YTiTaO6 (space group P-31c) was studied in ML-r2SCAN, where its electron mass (along c) equals 7.5 m_e.
Within ML-r2SCAN, CsIF$_{2}$ (space group R$\bar{3}$m, No. 166) is found to have an electron mass (along c) of 0.76 m_e.
Within ML-r²SCAN+rVV10, AlLaS$_{3}$ (space group Ama2, No. 40) is found to have an electron mass (along c) of 1.21 m_e.
RuNiLaHfO$_{6}$ (space group I$\bar{4}$, No. 82) was studied in ML-r²SCAN+U, where its electron mass (along c) equals 7.7 m_e.
Ac$_{14}$SiSe$_{7}$O$_{16}$ (space group Cm, No. 8) was studied in ML-r2SCAN, where its electron mass (along c) equals 0.60 m_e.
Within ML-r2SCAN, AgLiRb$_{4}$Cs$_{4}$F$_{10}$ (space group P$\bar{1}$, No. 2) is found to have an electron mass (along c) of 0.65 m_e.
Li6Hf2Fe3SnO12 (space group P1) was studied in ML-r²SCAN+U, where its electron mass (along c) equals 0.53 m_e.
BaSO$_{3}$ (space group R3c, No. 161) was studied in ML-r2SCAN, where its electron mass (along c) equals 1.64 m_e.
Mn$_{4}$Ho$_{8}$Ba$_{5}$S$_{21}$ (space group I4/m, No. 87) was studied in ML-r²SCAN+U, where its electron mass (along c) equals 0.78 m_e.
Co$_{2}$Hf$_{3}$Na$_{3}$O$_{13}$ (space group Cc, No. 9) was studied in ML-r²SCAN+U, where its electron mass (along c) equals 8.4 m_e.
Within ML-r2SCAN, NiTlIO$_{6}$ (space group Pmmm, No. 47) is found to have an electron mass (along c) of 0.29 m_e.
Within ML-r²SCAN+rVV10, NbF2 (space group Immm) is found to have an electron mass (along c) of 6.6 m_e.
C$_{8}$H$_{13}$NO$_{5}$S (space group Cmc2$_{1}$, No. 36) was studied in ML-r²SCAN+rVV10, where its electron mass (along c) equals 4.2 m_e.
Ag$_{3}$HfCaNa$_{4}$H$_{8}$F$_{5}$ (space group R3m, No. 160) was studied in ML-r2SCAN, where its electron mass (along c) equals 0.99 m_e.
Sr2NBr (space group R-3m) was studied in ML-r²SCAN+rVV10, where its electron mass (along c) equals 0.54 m_e.
Within ML-r2SCAN, Ta$_{2}$Na$_{2}$O$_{3}$F$_{6}$ (space group P2$_{1}$2$_{1}$2$_{1}$, No. 19) is found to have an electron mass (along c) of 9.1 m_e.
Pt$_{2}$BeS$_{3}$ (space group I$\bar{4}$m2, No. 119) was studied in ML-r2SCAN, where its electron mass (along c) equals 0.78 m_e.
Within ML-r²SCAN+rVV10, TlI$_{3}$ (space group Cmcm, No. 63) is found to have an electron mass (along c) of 0.42 m_e.
Within ML-r²SCAN+rVV10, KCsS (space group P4/nmm, No. 129) is found to have an electron mass (along c) of 0.43 m_e.
MgPdF5 (space group Immm) was studied in ML-r2SCAN, where its electron mass (along c) equals 3.0 m_e.
Within ML-r2SCAN, KNaZnIn2O5 (space group C2) is found to have an electron mass (along c) of 0.30 m_e.
CrCoO$_{4}$ (space group Pnma, No. 62) was studied in ML-r²SCAN+U, where its electron mass (along c) equals 7.1 m_e.
Mg$_{2}$BaSb$_{3}$As$_{3}$ (space group P$\bar{4}$m2, No. 115) was studied in ML-r²SCAN+rVV10, where its electron mass (along c) equals 1.16 m_e.
Within ML-r²SCAN+rVV10, GaPu$_{2}$AcNa$_{4}$Br$_{12}$ (space group R3, No. 146) is found to have an electron mass (along c) of 32 m_e.
PaSr$_{2}$N$_{3}$ (space group Immm, No. 71) was studied in ML-r2SCAN, where its electron mass (along c) equals 0.63 m_e.
MoSn$_{3}$Ba$_{4}$O$_{12}$ (space group I4/mmm, No. 139) was studied in ML-r²SCAN+U, where its electron mass (along c) equals 8.2 m_e.
Within ML-r2SCAN, Al$_{2}$BaSb$_{2}$O$_{7}$ (space group R32, No. 155) is found to have an electron mass (along c) of 2.73 m_e.
NaBiWO$_{8}$S (space group I$\bar{4}$, No. 82) was studied in ML-r2SCAN, where its electron mass (along c) equals 3.6 m_e.
MnO$_{5}$Se (space group Pnma, No. 62) was studied in ML-r²SCAN+U, where its electron mass (along c) equals 1.85 m_e.
Within ML-r²SCAN+U, PtRu$_{3}$S$_{2}$O$_{6}$ (space group P$\bar{1}$, No. 2) is found to have an electron mass (along c) of 1.43 m_e.
Within ML-r²SCAN+rVV10, TlK$_{3}$F$_{4}$ (space group I4/mmm, No. 139) is found to have an electron mass (along c) of 1.58 m_e.
Ba9Ca3H6Ir2Ru6O33 (space group P63/mmc) was studied in ML-r2SCAN, where its electron mass (along c) equals 13.5 m_e.